Output of a DFT surrogate:

Q: What does ML-r2SCAN give for τ-Zr(HPO4)2 (remark: without LO-TO splitting)?
A: The highest zone-center phonon frequency is 3504 cm-1.

Task: estimate the ML-HSE06 result for VAg3WS3O15 in P3_2, no. 145 (remark: without LO-TO splitting).
Answer: highest zone-center phonon frequency 1240 cm-1

Q: What does ML-r2SCAN+U give for Li6Zn3BiF15 in R-3, no. 148 (remark: without LO-TO splitting)?
A: The highest zone-center phonon frequency is 536 cm-1.

Task: estimate the ML-r2SCAN+U+rVV10 result for Tl2Ni(H2P2O7)2·2H2O in P-1, no. 2 (remark: without LO-TO splitting).
Answer: highest zone-center phonon frequency 3429 cm-1

Q: What does ML-r2SCAN give for Ra2BiSbO6 in C2/m, no. 12 (remark: without LO-TO splitting)?
A: The highest zone-center phonon frequency is 671 cm-1.

Q: What does ML-r2SCAN+U give for In6Si2TeMo3O22 in P-4n2, no. 118 (remark: without LO-TO splitting)?
A: The highest zone-center phonon frequency is 992 cm-1.

Task: estimate the ML-r2SCAN+rVV10 result for Ba2LuAuO4 in P4/mmm, no. 123 (remark: without LO-TO splitting).
Answer: highest zone-center phonon frequency 684 cm-1

Q: What does ML-r2SCAN+U give for NiTeO4 in Imma (remark: without LO-TO splitting)?
A: The highest zone-center phonon frequency is 785 cm-1.

Q: What does ML-r2SCAN+rVV10 give for GeS2 in P6_3mc, no. 186 (remark: without LO-TO splitting)?
A: The highest zone-center phonon frequency is 399 cm-1.

Q: What does ML-r2SCAN+U+rVV10 give for MgN2Br4 in C2/m, no. 12 (remark: without LO-TO splitting)?
A: The highest zone-center phonon frequency is 1915 cm-1.

Q: What does ML-r2SCAN give for RbC4O3N2H4I in Cm (remark: without LO-TO splitting)?
A: The highest zone-center phonon frequency is 3384 cm-1.

Task: estimate the ML-r2SCAN+rVV10 result for Hf6Ti3Tl4H2O21 in P-1, no. 2 (remark: without LO-TO splitting).
Answer: highest zone-center phonon frequency 2756 cm-1